Crystal	Symmetry	Functional	Vibrational free energy F_vib at T = 100 K [meV atom⁻¹]
PtSe₂S₆	C2, monoclinic	ML-r2SCAN+rVV10	37.5
CuSnTeO₆	C2/c, monoclinic	ML-r2SCAN	69.1